Estimates, from a fitted model

Columns: ML-estimated mean atomic volume [Å³]; ML-estimated ΔH_f [eV/atom]; ML-estimated Young's modulus [gigapascals]
Ag3SbO4: 14.04 -0.8 51
HgH2C2Br2N: 18.65 -0.09 13
In2Na2SiSe6: 27.9 -0.9 28
Na3Hg3S13As3Ru2: 22.7 -0.51 37
Ca3H2Ge: 20.5 -0.64 66
intermetallic Ni0.94Pd0.06: 11.17 -0.02 210
TcP2H18N6F2: 9.38 -0.50 25
niobium vanadium oxide Nb2VO6: 11.15 -2.8 220
lithium lanthanum niobium oxide Li2LaNb2O7: 12.01 -3.0 160
K2CaO2: 18.58 -2.1 64
Ba3NiRu2S9: 21.7 -1.2 61
TlAsGe2Se6: 26.8 -0.29 31
orthorhombic strontium tantalum rhodium oxide Sr4TaRhO8 (Cmmm, #65): 14.00 -2.9 170
rubidium terbium bromide Rb3Tb2Br9: 35.4 -2.2 19
BaCa3As2O9: 14.17 -2.8 110
tetragonal neodymium telluride NdTe12 (I4/mmm, #139): 33.3 -0.26 41
Sr2Ni0.93Cu0.07Se4H2O12: 14.04 -1.5 57
Cd2RbGeP3: 25.1 -0.31 56
yttrium terbium platinum germanide Y0.99Tb0.01PtGe2: 19.10 -0.9 120
intermetallic NdBi2: 30.3 -0.79 62
CoPRh2: 12.35 -0.53 210
RuAs3 (Im-3): 18.09 -0.35 210
BaLiPC2O6: 13.18 -2.3 55
CrSr2H6O8: 10.68 -1.8 53